Surrogate-model predictions

[ML-predicted r2SCAN+rVV10] Cs2O(0001) [R-3m]/KLaTe2(0001) [R-3m]: work of separation = 0.2 J/m²
[ML-predicted r2SCAN+rVV10] TaSb2(20-1) [C2/m]/CdSe(110) [F-43m] (remark: this method failed a lab check: work of separation): work of separation = 0.45 J/m²